Estimates, from a fitted model

compound | ML-estimated volume per atom [Å³]
K₂Li₅Sn₄, 24.9
CaCo₂As₂HO₉, 11.76
Rb₂ZrZn₃Te₆, 32.4
Cs₂MgTa₂O₇, 16.28
AlCr₂Sn, 15.76
LiH₆Ti₃BrN₂, 10.51
Ba₂InSbS₅, 27.0
LuBaI, 38.0
AgH5Cl2O6F4, 11.93
ZrCr₂H₂O₆ [C2/c], 9.39
Cs3CoO3, 24.8
CdB₂H₂IN₃, 14.76
Er₃InO, 21.2
AlPb2F7, 13.81
Cu₀.₂Rb₀.₈N₄O₄Cl₂ [Pnma], 17.68
Eu₂GaO₄F, 13.34